Values estimated by a neural network (not simulated directly).

With ML-r2SCAN+rVV10, we obtain for HgCd3Se4 (I-42m) (temperature: 300) a direction-averaged phonon thermal conductivity of the isotopically pure crystal at 300 K from the Boltzmann transport equation with r2SCAN of 1.16 W/(m·K).

With ML-HSE06 hybrid DFT, we obtain for S replacing O in SrCa2ScSb2At3O6 (#111) (remark: further charges may be stable) a (0/1−) level relative to the valence band maximum of 1.95 eV.

Calculations on amorphous 67WO3–33ZrO2 (mol%) with ML-r2SCAN with HSE06's shift (remark: a learned potential made the glass; this method failed a lab check) yield a predicted Tauc bandgap Eg of 4.16 eV.

With ML-r2SCAN+rVV10, we obtain for P24H20N2O10 (P1) a CBM effective mass of 3.6 m_0.

With ML-HSE06 hybrid DFT, we obtain for KMgBr3 (#18) a predicted Eg of 5.21 eV.

With an ML model of a learned potential, we obtain for amorphous 47.6SiO2–19Al2O3–31MgO–2.4TiO2 (mol%) a ρ of 2.59 g cm⁻³.

Calculations on Ir as a dilute alloying solute in Ca (#225) with ML-r2SCAN meta-GGA yield a solution energy E_sol (elemental solute reference) of -0.28 eV.

Calculations on amorphous Cu73Ti11Si13N3 with ML-r2SCAN meta-GGA (remark: a learned potential made the glass; the modulus is about 15% above a fully relaxed glass's) yield a tensile modulus of 104 GPa.